Formula, Method, Interfacial energy γ [J m⁻²]
InAlAs2(110) with a Zn overlayer, ML-r²SCAN, 0.60
AlGaSb2(110) with a VGe2 overlayer, ML-r²SCAN, 1.07
AlAs(110) with a ScGe overlayer, ML-r²SCAN, -0.01
Ga2AsP(001) with a VPt3 overlayer, ML-r²SCAN, 0.50
diamond(100) with a Nb overlayer, ML-r²SCAN, 3.12
β-Ga2O3(-201) with a WNi4 overlayer, ML-r²SCAN, 2.09
AlN(0001) with a Sc overlayer, ML-r²SCAN, -0.86
CdTe(110) with a ScAg overlayer, ML-r²SCAN, -0.57
InP(100) with a Nb3Ga2 overlayer, ML-r²SCAN, 0.23
Ge(111) with a Mn5Si3 overlayer, ML-r²SCAN, 2.29
β-Ga2O3(100) with a ScNiSi overlayer, ML-r²SCAN, -2.27
Cd2SeTe(001) with an YAg overlayer, ML-r²SCAN, -1.54
Cd2SeTe(001) with a Pt2Si overlayer, ML-r²SCAN, 1.00
H-terminated diamond(111) with a ScB12 overlayer, ML-r²SCAN, 1.36
diamond(110) with a Ti3Pt overlayer, ML-r²SCAN, 2.76
AlGaAs2(110) with a Ti3Pt5 overlayer, ML-r²SCAN, 0.84